Please note that all values here are machine-learned estimates of the indicated method's results, not actual calculations or measurements. Some random noise has been added.

Method: ML-predicted HSE06; property: attachment energy (one extra neutral interstitial joining a neutral cluster, positive if bound); structure: silicon containing an extra Al atom between lattice sites attached to a monovacancy with two C substituted in its first shell; value: 6.4 eV.
Question: For the nearest-neighbour configuration of Au substituting for Ge and a substitutional F atom in Ge (Fd-3m) (remark: all defects neutral), what is the binding energy in ML-predicted HSE06? Answer: 1.15 eV.
Result for Cu on the Ge sublattice in the first coordination shell of Ni on the Ge sublattice in SiGe (F-43m), ML-predicted HSE06 level, binding energy (separated minus paired, all defects neutral): 0.1 eV.
For Cl at an interstitial site attached to a vacancy with four Sb on neighbouring lattice sites in Ge, we find the ML-predicted HSE06 interstitial trapping energy (energy before capture minus energy after, neutral charge states throughout) to be 0.9 eV.
Property: neutral-state binding energy; system: an interstitial S atom and one Ru atom in place of a host Si atom on neighbouring sites in silicon; ML-predicted HSE06 value: about 1.8 eV.
For a single Ge2V defect in Si with a single Au interstitial attached (remark: all defects neutral), we find the ML-predicted HSE06 stepwise interstitial binding energy to be 5.6 eV.
For the nearest-neighbour configuration of a single S interstitial and a single O interstitial in Si (Fd-3m), the defect-pair binding energy (all species neutral, positive for attraction) expected from ML-predicted HSE06 is 0.24 eV.
The neutral-pair binding energy for a single Al interstitial in the first coordination shell of one O atom in place of a host Ge atom in SiGe, ordered as zinc blende (the real alloy is random), according to ML-predicted HSE06, is 3.77 eV.
The short answer is that the ML-predicted HSE06 neutral-pair binding energy (positive when the pair is more stable than its separate neutral parts) for a single Pd interstitial immediately neighbouring interstitial Ti in germanium is 1.33 eV.
The ML-predicted HSE06 functional places the pair dissociation energy (energy needed to split the neutral pair into isolated neutral defects) for a single Ru interstitial directly beside one Sc atom in an interstitial position in silicon at about 1.10 eV.
ML-predicted HSE06 | the vacancy-centred Al2BeV cluster in silicon | total binding energy (fully separated minus clustered, neutral charge states throughout) | 3.9 eV
For reference, the ML-predicted HSE06 incremental interstitial binding energy for a vacant site bordered by four In in substitutional positions in silicon after capturing the Cl interstitial (remark: all defects neutral) is 3.7 eV.
With exchange and correlation described by ML-predicted HSE06, the neutral-pair binding energy for a defect pair in germanium with a substitutional Bi atom next to Pd at an interstitial site is 0.6 eV.
Q: What is the ML-predicted HSE06 pairing energy (isolated neutral defects minus neutral pair, positive if bound) for Sr at a site normally held by Ge adjacent to substitutional P on the Ge site in Ge (Fd-3m)? A: 2.0 eV.
With the ML-predicted HSE06 functional, the pairing energy (isolated neutral defects minus neutral pair, positive if bound) for substitutional O on the Si site adjacent to the Zr interstitial in Si works out to about 2.7 eV.
[ML-predicted HSE06] The binding energy of the added interstitial for the defect in Si (Fd-3m) made by adding the Sc_i defect to a complex of one vacancy and four As on adjoining lattice sites (remark: all defects neutral) is about 2.36 eV.
